Neural-network predictions for materials that may not exist:

ML-r²SCAN run on Sc2NRh3 (P4/mmm, no. 123) finished: longitudinal sound speed = 5.90 km/s
ML-r²SCAN run on SmEr3S6 (P21/m) finished: electronic polarisability = 34.8 Å³ per formula unit